Surrogate-model predictions

[ML-predicted HSE06] α-Al2O3, nearest-neighbor pair of substitutional Sr on the Al sublattice and a N_O substitution (remark: shallow levels aren't counted): +2/0 level, VBM-referenced = 1.9 eV
[ML-HSE06] monoclinic HfO2 (P21/c), C on O's site next to interstitial Co (remark: shallow levels aren't counted): +6/+5 thermodynamic level (from VBM) = 1.85 eV
[ML-estimated HSE06] β-Ga2O3 (C2/m), first-neighbour pair formed by B substituting for Ga and an extra Ga atom between lattice sites (remark: shallow levels aren't counted): ε(+3/+1) − E_V = 3.38 eV
[estimated HSE06] 4H-SiC (P63mc), substitutional B on the C sublattice paired with a N atom at an interstitial site: binding energy of the complex formed via B_C(-1) + N_i(+1) → B_C–N_i(0) = 1.85 eV
[ML-HSE06] alpha-quartz SiO2, vanadium interstitial adjacent to silicon-site aluminum: pairing energy for (Al_Si–vanadium_i)⁰ formed from Al_Si⁻¹ + vanadium_i⁺¹ (isolated defects minus complex) = 1.39 eV
[estimated HSE06] ZrO2, +1 state of interstitial Ag atoms, tetragonal: diffusion barrier = 1.65 eV
[ML-predicted HSE06] diamond cubic Si, interstitial Cu next to interstitial Fe: binding energy with the Fermi level at the valence band's top = -0.13 eV
[ML-estimated HSE06] Hf0.5Zr0.5O2 in hafnia's polar orthorhombic form, with Hf and Zr in alternate (001) planes, Re_Hf-O_i complex: association energy for Re_Hf(+2) + O_i(-2) → Re_Hf–O_i(0) = 1.04 eV